Calculated results with some random noise added

[approximate HSE06] 4H-SiC (P63mc), (O_C–Al_Si) defect complex: acceptor level (0/-) above E_v = 2.78 eV
[approximate HSE06] monoclinic HfO2 (P21/c), (Si_Hf–Ba_Hf) defect complex: E_bind (positive if bound) for Ba_Hf²⁻ + Si_Hf⁰ ⇌ (Ba_Hf–Si_Hf)²⁻ = 1.69 eV